| Formula | Space group | Functional | Shear modulus G [GPa] |
|---|---|---|---|
| PtGeTe | Pmn21 | ML-r2SCAN+rVV10 | 65 |